Surrogate-model predictions

Formula; Symmetry; Case; Method; Result
4H-SiC; -; Fe replacing a Si atom next to Mg on the Si site; ML-estimated HSE06; association energy for Fe_Si(+1) + Mg_Si(0) → Fe_Si–Mg_Si(+1) 0.64 eV
monoclinic HfO2; P21/c; nearest-neighbour pair of substitutional W on the Hf site and P at a site normally held by O; ML-HSE06; binding energy (positive if they attract) (P_O(-1) + W_Hf(+2) → P_O–W_Hf(+1)) 1.78 eV
diamond cubic Si; Fd-3m; 1NN complex of the Na_i defect with an interstitial Na atom; ML-predicted HSE06; binding energy (positive if they attract) (Fermi level at the valence band's top) -0.36 eV
rutile SnO2; -; one Mn atom in place of a host Sn atom adjacent to a vacant Sn site; ML-predicted HSE06; neutral binding energy 1.24 eV
θ-Al2O3; -; Ga at a site normally held by Al paired with the Ti_Al substitutional defect at nearest-neighbour distance; estimated HSE06; binding energy in the neutral charge state 0 eV